A machine-learned model estimated all of the following values to approximate the stated functional; they are not calculations or measurements. Some random noise has been added.

The E_bind (positive = bound) for neutral defects obtained with surrogate DFT-HSE06 for Cu on Zr's site next to Zn on Zr's site in monoclinic ZrO2 (P21/c) is about -0.29 eV.
Checked the surrogate DFT-r2SCAN dopant segregation energy (positive if the dopant prefers the semiconductor interior to every interface site) for a single nitrogen atom replacing Ge at the interface between Pt2Ge and Ge(111) (remark: an idealized interface) and got -0.50 eV.
The relaxed work of separation (impurity left on the energetically preferred surface) for Pt(001) in contact with rutile-type RuO2(101) across an interface containing oxygen impurities at 9.6e14 cm⁻² (remark: not checked against measurements), according to surrogate DFT-r2SCAN, is about 1.39 J m⁻².
For the binding energy of the complex (neutral pair from neutral constituents, energy cost of separating the pair) for nickel substituting for hafnium complexed with interstitial hydrogen in monoclinic hafnia (P2₁/c, No. 14), the surrogate DFT-HSE06 value is about 5.6 eV.
Next is the Ag_i defect at an interface site in the ErAu/Si(111) stack (remark: an idealized interface), where surrogate DFT-r2SCAN puts the interface segregation energy (lowest-energy interface site minus semiconductor bulk site) at about -1.8 eV.
Next is one silver atom in an interstitial position at the interface between TiPt3 (relaxed from COD 1539263) and Si(110) (remark: an idealized interface), where surrogate DFT-r2SCAN puts the segregation energy (final minus initial energy as the dopant leaves the semiconductor interior for the best interface site) at -2.3 eV.
Surrogate DFT-HSE06 predicts the binding energy Eb for neutral pair from neutral constituents (energy cost of separating the pair) for the O(i)–Zr(i) pair in hexagonal lanthanum oxide (P-3m1, #164) to be 4.4 eV.
Surrogate DFT-HSE06 puts the binding energy (positive if they attract) (between neutral defects) for a nearest-neighbor Br_Si–Re_Ge pair in zinc-blende Si₀.₅Ge₀.₅ (F-43m, No. 216, chemically ordered alloy) at 1.5 eV.
Within the surrogate r2SCAN+rVV10 approximation, the relaxed work of adhesion for the Sb(0001)/Nb-ended aluminium diboride-type NbB2(0001) interface with 11.1 chlorine atoms per square nanometre (remark: this method has passed no lab check, and failed one on pairs that react) takes the value 0.4 J m⁻².
The surrogate DFT-HSE06 value of the association energy (positive if bound) for neutral pair from neutral constituents for the F-Co pair (F_O–Co_i) in alpha-Al2O3 (R-3c, No. 167) is about -0.4 eV.
